Estimated by a model fitted to DFT

Within surrogate r2SCAN+rVV10, an orthorhombic HfSi(001)/tetragonal TaTe4(100) junction is found to have an interfacial work of separation of 1.04 J m⁻².

a cubic HfC(100)/tetragonal SrMoO4(112) junction was studied in surrogate r2SCAN+rVV10 (remark: this method failed a lab check: work of separation), where its interfacial work of separation equals 1.14 J m⁻².